La2YWO3N3 (No. 4) by ML-r2SCAN+U → hole mass 2.66 m_e
Zn3In2O6 (P1) by ML-r2SCAN → hole mass 2.68 m_e
BiTa3(PO4)6 (No. 1) by ML-r2SCAN → hole mass 12.4 m_e
Cu2MgGeTe4 (No. 121) by ML-r2SCAN+rVV10 → hole mass 0.51 m_e
Si2H18C13O9 (Fm-3m) by ML-r2SCAN+rVV10, without spin-orbit coupling, averaged at 300 K, over all directions → mean hole mass 7.8 mₑ
Na2ScYSe4 (No. 10) by ML-r2SCAN+rVV10 → hole mass 0.70 m_e
SrPb3O4 (P-62c) by ML-r2SCAN → hole mass 1.53 m_e
K2PuInBr6 (R3) by ML-r2SCAN+rVV10 → hole mass 6.7 m_e
Li(BrO3)2·2H2O (No. 19) by ML-r2SCAN+rVV10 → hole mass 16.7 m_e
half-Heusler niobium iron antimonide by ML-r2SCAN+rVV10 → hole mass 0.99 m_e
SrEuCl4 (P4/mmm) by ML-r2SCAN+rVV10 → hole mass 34 m_e
Bi2SnO5 (No. 62) by ML-r2SCAN → hole mass 2.13 m_e